Estimated by a model fitted to DFT

{"formula": "hexagonal La2O3", "sg": "P-3m1", "case": "Ga on La's site next to interstitial Mn", "xc": "estimated HSE06 hybrid DFT", "remark": "shallow levels aren't counted", "(+6/+5) charge transition level below the CBM [eV]": 5.18}
{"formula": "4H-silicon carbide", "case": "vacancy-mediated rhenium diffusion on the carbon sublattice, charge state +1", "xc": "ML-estimated r2SCAN meta-GGA", "migration barrier [eV]": 4.94}
{"formula": "anatase titania", "case": "nitrogen–boron complex (N_O–B_Ti)", "xc": "ML-estimated HSE06 hybrid DFT", "E_bind (neutral defects, > 0 is attractive) [eV]": 2.22}
{"formula": "bixbyite indium(III) oxide", "case": "chlorine–oxygen complex (Cl_i–O_In)", "xc": "estimated HSE06 hybrid DFT", "E_bind (neutral defects, > 0 is attractive) [eV]": 2.24}
{"formula": "monoclinic zirconium dioxide", "sg": "#14", "case": "niobium–barium complex (Nb_Zr–Ba_Zr)", "xc": "ML-HSE06 hybrid DFT", "E_bind (Ba_Zr^-2 + Nb_Zr^-1 ⇌ (Ba_Zr-Nb_Zr)^-3, > 0 is attractive) [eV]": -0.23}
{"formula": "α-aluminum oxide", "sg": "#167", "case": "tantalum–scandium complex (Ta_Al–Sc_Al)", "xc": "ML-estimated HSE06 hybrid DFT", "remark": "shallow levels aren't counted", "(-1/-2) charge transition level above the VBM [eV]": 7.37}
{"formula": "cubic yttria", "sg": "#206", "case": "potassium–cadmium complex (K_i–Cd_Y)", "xc": "estimated HSE06 hybrid DFT", "E_bind (Cd_Y^+1 + K_i^+1 ⇌ (Cd_Y-K_i)^+2, > 0 is attractive) [eV]": 0.24}
{"formula": "m-hafnia", "case": "copper–carbon complex (Cu_i–C_i)", "xc": "ML-predicted HSE06 hybrid DFT", "remark": "shallow levels aren't counted", "(-1/-2) charge transition level above the VBM [eV]": 5.08}
{"formula": "wurtzite AlN", "sg": "P63mc", "case": "Mn on Al's site next to interstitial H", "xc": "surrogate HSE06 hybrid DFT", "E_bind (Fermi energy at the conduction band edge, > 0 is attractive) [eV]": -0.38}
{"formula": "indium(III) phosphide (InP)", "case": "silicon–magnesium complex (Si_P–Mg_In)", "xc": "surrogate HSE06 hybrid DFT", "E_bind (Fermi energy at the valence band edge, > 0 is attractive) [eV]": 0.2}
{"formula": "monoclinic HZO (HfZrO4)", "sg": "#7", "case": "strontium–lutetium complex (Sr_Hf–Lu_Hf), compositionally ordered alloy", "xc": "surrogate HSE06 hybrid DFT", "E_bind (Lu_Hf^-1 + Sr_Hf^+2 ⇌ (Lu_Hf-Sr_Hf)^+1, > 0 is attractive) [eV]": 0.46}
{"formula": "WC-type tantalum mononitride", "case": "vacancy-mediated magnesium diffusion on the nitrogen sublattice", "xc": "ML-predicted r2SCAN meta-GGA", "migration barrier [eV]": 4.97}
{"formula": "magnesia (MgO)", "case": "beryllium–tin complex (Be_i–Sn_Mg)", "xc": "surrogate HSE06 hybrid DFT", "remark": "shallow levels aren't counted", "(0/-1) charge transition level above the VBM [eV]": 6.32}
{"formula": "h-boron nitride", "case": "copper–nitrogen complex (Cu_i–N_B)", "xc": "ML-estimated HSE06 hybrid DFT", "remark": "shallow levels aren't counted", "(+2/+1) charge transition level above the VBM [eV]": 0.35}
{"formula": "2H-tungsten disulphide", "sg": "#194", "case": "zirconium–carbon complex (Zr_W–C_W)", "xc": "ML-HSE06 hybrid DFT", "E_bind (C_W^0 + Zr_W^0 ⇌ (C_W-Zr_W)^0, > 0 is attractive) [eV]": 0.74}
{"formula": "BAs", "sg": "F-43m", "case": "Sb migration by the interstitial mechanism, zinc-blende, charge -1", "xc": "ML-estimated r2SCAN meta-GGA", "migration barrier [eV]": 1.64}
{"formula": "AlAs", "sg": "F-43m", "case": "F migration by the vacancy mechanism, zinc-blende, on As's site, paired with a vacancy of As, charge +1", "xc": "estimated r2SCAN meta-GGA", "migration barrier [eV]": 2.54}
{"formula": "2H-MoS2", "sg": "P63/mmc", "case": "Ca on Mo's site next to W on Mo's site", "xc": "ML-estimated HSE06 hybrid DFT", "E_bind (Fermi energy at mid-gap, > 0 is attractive) [eV]": -0.04}
{"formula": "α-quartz GeO2", "sg": "P3121", "case": "Fe on Ge's site next to Na on Ge's site", "xc": "estimated HSE06 hybrid DFT", "E_bind (Fe_Ge^0 + Na_Ge^+1 ⇌ (Fe_Ge-Na_Ge)^+1, > 0 is attractive) [eV]": 1.46}
{"formula": "monoclinic gallium(III) oxide", "case": "zirconium–molybdenum complex (Zr_Ga–Mo_Ga)", "xc": "ML-predicted HSE06 hybrid DFT", "E_bind (Mo_Ga^0 + Zr_Ga^+1 ⇌ (Mo_Ga-Zr_Ga)^+1, > 0 is attractive) [eV]": 0.08}
{"formula": "fluorite calcium fluoride", "case": "zirconium–chlorine complex (Zr_Ca–Cl_F)", "xc": "ML-HSE06 hybrid DFT", "E_bind (Cl_F^0 + Zr_Ca^+1 ⇌ (Cl_F-Zr_Ca)^+1, > 0 is attractive) [eV]": 0.57}
{"formula": "zircon-type ZrSiO4", "case": "Sb_i diffusion, charge state +1", "xc": "surrogate HSE06 hybrid DFT", "migration barrier [eV]": 0.59}
{"formula": "ceria (cerium dioxide)", "case": "titanium–nitrogen complex (Ti_Ce–N_O)", "xc": "ML-estimated HSE06 hybrid DFT", "remark": "shallow levels aren't counted", "(+3/-1) charge transition level above the VBM [eV]": 1.9}
{"formula": "α-quartz silicon dioxide", "case": "lithium–phosphorus complex (Li_i–P_Si)", "xc": "ML-predicted HSE06 hybrid DFT", "E_bind (Fermi energy at the conduction band edge, > 0 is attractive) [eV]": 0.44}